Estimates for ideal, clean interfaces

{"compound": "Pb(111) on Ca-ended CaZrO3(010) (orthorhombic perovskite structure)", "method": "estimated r2SCAN+rVV10", "remark": "this method failed a lab check: a work of adhesion's change between two substrates", "work of separation (WoS) [J/m²]": 0.6}
{"compound": "monoclinic NbSe₃(101̄)/tetragonal ZrO₂(100)", "method": "estimated r2SCAN+rVV10", "remark": "this method failed a lab check: work of separation", "work of interfacial separation [J/m²]": 0.4}